Neural-network predictions for materials that may not exist:

Q: What does ML-hybrid DFT (HSE06) give for C16H12MnN8 (C2/c)?
A: The predicted electronic band gap is 3.56 eV.

Q: What does ML-r2SCAN+U give for Mn5FeO6 (C2/m)?
A: The predicted electronic band gap is 1.81 eV.

Q: What does ML-r2SCAN+rVV10 give for K2SrThTe4 (P312)?
A: The hole effective mass is 1.07 m₀.

Task: estimate the ML-DFT (r2SCAN) result for a LaYb3HfCu10Si4(112) slab (P4/mmm).
Answer: work function Φ 3.68 eV

Q: What does ML-r2SCAN+rVV10 give for amorphous In56Si26Zn18 oxide (remark: a learned potential made the glass)?
A: The formation energy per atom (E_form) is -2.10 eV atom⁻¹.

Task: estimate the ML-DFT (r2SCAN) result for Hf6Ti6Ge10RuO4 (Cm).
Answer: bulk modulus K 151 GPa

Q: What does ML-DFT (r2SCAN) give for Al5In2Sn3O15 (R-3)?
A: The ΔEf is -2.45 eV atom⁻¹.

Task: estimate the ML-DFT (r2SCAN) result for PbYAgS3 (Pm) (remark: without LO-TO splitting).
Answer: top zone-centre optical mode 288 1/cm

Q: What does ML-r2SCAN+rVV10 give for Na3Li3P2Se8 (P-43m)?
A: The bulk modulus K is 23.4 GPa.

Task: estimate the ML-DFT (r2SCAN) result for CaSc(AlO3)2 (C2/m) (remark: without LO-TO splitting).
Answer: top zone-centre optical mode 765 1/cm

Task: estimate the ML model of the study of a defect (r2SCAN+rVV10, against HSE06's band edges) result for Ge on N's site in N2SeS2O2 (C2/c) (remark: further charges may be stable).
Answer: mid-gap defect formation energy in the most favourable chemical-potential limit 4.17 eV

Q: What does ML-DFT (r2SCAN) give for the (230) surface of Ca7AgZn8O16 (Pmn21) (from the bulk band edges)?
A: The ionization energy is 4.45 eV.

Q: What does ML-DFT (r2SCAN) give for Ca3Mg6Sc3In2Pd (P-3m1)?
A: The predicted electronic band gap is 0.00 eV.

Q: What does ML-r2SCAN+rVV10 give for bilayer ZrCl2 (remark: this method failed a lab check)?
A: The work of adhesion is 0.251 J m-2.

Q: What does ML-r2SCAN+rVV10 with HSE06 band edges give for cubic Mg2Ge(111) on β-TeO3(10-11)?
A: The VBM of Mg2Ge relative to TeO3 is 3.23 eV.

Q: What does ML-HSE06 on a learned potential's paths give for interstitial indium diffusion in ordered In0.875Ga0.125P (F-43m) (ion charge: 3, path: the easiest)?
A: The diffusion energy barrier is 0.98 eV.

Task: estimate the ML-r2SCAN+rVV10 result for Ba7MgAl4Sb4Se20 (Cc) (300 K).
Answer: phonon thermal conductivity of the isotopically pure crystal 0.46 W/(m·K)

Task: estimate the ML-DFT (r2SCAN) result for La2Ag3Zn4Ga (P-4m2).
Answer: Drude plasma frequency 4.22 eV

Task: estimate the ML-DFT (r2SCAN) result for a neutral vacancy on the oxygen sublattice in Zn5Co2O8 (R3m) (O-rich limit).
Answer: E_f 2.76 eV

Q: What does ML-r2SCAN+rVV10 with HSE06 band edges give for fluorite CaF2(110) with a fcc Cu(110) overlayer (remark: this method failed a lab check)?
A: The ΦBn is 3.41 eV.

Q: What does an ML model of a dielectric-dependent hybrid + spin-orbit coupling give for the β-Al0.25In0.25Ga1.5O3/β-Al0.75In0.5Ga0.75O3 heterojunction on β-Al1.5In0.5O3(001) (remark: this method failed a lab check)?
A: The VBM of β-Al0.25In0.25Ga1.5O3 relative to β-Al0.75In0.5Ga0.75O3 is -0.09 eV.

Task: estimate the ML-r2SCAN+rVV10 result for La2WO5(O2) (P21/c).
Answer: electron band mass 4.9 m₀

Q: What does ML-DFT (r2SCAN) give for a-Co50Si31B19 (remark: a learned potential made the glass; the modulus is about 15% above a fully relaxed glass's)?
A: The Young's modulus is 200 GPa.

Task: estimate the ML-r2SCAN+U result for Na32Mn7TaO32 (P1).
Answer: bulk modulus K 56 GPa

Q: What does ML-r2SCAN+rVV10 with HSE06 band edges give for tetragonal BaMoO4(101) with a monoclinic Sr2Ru3O10(100) overlayer (remark: this method failed a lab check)?
A: The ΦBn is 2.37 eV.

Task: estimate the ML model of a dielectric-dependent hybrid + spin-orbit coupling result for the β-Al1.5In0.25Ga0.25O3/β-Al0.25In0.25Ga1.5O3 heterojunction on β-Al0.75In0.25GaO3(010) (remark: this method failed a lab check).
Answer: CBM of β-Al0.25In0.25Ga1.5O3 relative to β-Al1.5In0.25Ga0.25O3 -0.97 eV

Task: estimate the ML-DFT (r2SCAN) result for YMnPdSi2 (I-4m2).
Answer: predicted electronic band gap 0.00 eV

Q: What does ML-r2SCAN+rVV10 give for an In3Al3SiS8(10-1) slab (P-1)?
A: The ionization energy is 5.30 eV.

Q: What does ML-r2SCAN+rVV10 with HSE06 band edges give for C on P's site in In4As3P (Pmm2) (in the growth that favours it most) (remark: further charges may be stable)?
A: The formation energy (EF = Eg/2) is 2.56 eV.

Q: What does ML-r2SCAN+rVV10 give for Na2In2Te3Se (C2)?
A: The electron band mass is 0.219 m₀.

Q: What does ML-r2SCAN+rVV10 give for HgZr4Ta2Br12 (P-1)?
A: The modulus of elasticity in shear is 14.3 GPa.

Task: estimate the ML-DFT (r2SCAN) result for amorphous 32.2Al2O3·34.7SiO2·16.5Y2O3·16.5Sc2O3 (remark: a learned potential made the glass).
Answer: formation energy per atom (ΔEf) -3.34 eV atom⁻¹